A machine-learned model estimated all of the following values to approximate the stated functional; they are not calculations or measurements. Some random noise has been added.

Note on the interface between Pb (111) and MoSi2 (001) containing Ti at an areal density of 4.9 nm^-2 (remark: this method has passed no lab check, and failed one on pairs that react): relaxed separation work with surrogate r2SCAN+rVV10 is about 2.04 J m-2.
The short answer is that the surrogate DFT-r2SCAN relaxed work of separation for a layer of Al (111) on a substrate of LiF (001) with 0.25 ML of S sandwiched between them (remark: not checked against measurements) is 0.0 J m-2.
When the interface between Rh (001) and MgGa2O4 (001) containing 5.8 Al atoms per square nanometre (remark: this method failed a lab check: a work of adhesion's change between two substrates) is treated with surrogate r2SCAN+rVV10, the relaxed separation energy per unit area is 2.1 J m-2.
We report the surrogate r2SCAN+rVV10 relaxed interfacial work of separation for the In (101)-on-MoSi-terminated Mo3Si (001) interface carrying 9.3 atoms/nm² of B (remark: this method has passed no lab check, and failed one on pairs that react) as about 1.8 J m-2.
The value we adopt for the surrogate r2SCAN+rVV10 relaxed film-substrate work of separation of the Ir (001)-on-CaF2 (111) interface carrying 3.9 C atoms per square nanometre (remark: this method failed a lab check: a work of adhesion's change between two substrates) is about 0.3 J m-2.
The table lists the surrogate DFT-r2SCAN relaxed work of separation (impurity left on the energetically preferred surface) for NiAl (110)/VSi-terminated V3Si (001) with a sheet density of 9.2e14 P atoms per cm² between film and substrate (remark: not checked against measurements) as 1.6 J m-2.
What does surrogate DFT-r2SCAN give for the work of separation (relaxed separated slabs minus the joined interface, per unit area, with the impurity on its preferred side) of a film of Ru (0001) on quartz-structured GeO2 (0001) with a sheet density of 1.1e15 C atoms per cm² at the interface (remark: not checked against measurements)? about 0.28 J m-2.
In the surrogate r2SCAN+rVV10 description of the interface between Au (111) and C49-structured TiSi2 (001) containing 11.8 H atoms per square nanometre (remark: this method has passed no lab check, and failed one on pairs that react), the work of separation (relaxed separated slabs minus the joined interface, per unit area, with the impurity on its preferred side) is 1.31 J m-2.
